# Estimates from a network trained on simulations for materials that may not exist (not first-principles results)

ML-HSE06 run on LuGd₇Te₈O₃₂ (space group P3m1), (112̄0)-oriented surface, from the bulk band edges finished: ionization potential = 6.18 eV
ML-r²SCAN+rVV10 run on Cd(0001) on ZnAl2O4(001) (spinel structure) (remark: this method failed a lab check) finished: work of separation = 0.53 J/m²
ML-r²SCAN+rVV10 with HSE06 band edges run on P63mc GaN(10-10) on P-3m1 Nd2O2Se(01-11) (remark: 4f levels left out) finished: valence offset (film less substrate) = -0.66 eV
ML-r²SCAN with HSE06 band edges run on Au3In on Ge(001) (remark: this method failed a lab check) finished: electron barrier = 0.68 eV